Approximate values from a learned model for materials that may not exist (not calculations).

We ran ML-HSE06 on La3NdBi2F18 (Pmc21) (remark: 4f levels left out) and found that its predicted band gap is 6.94 eV.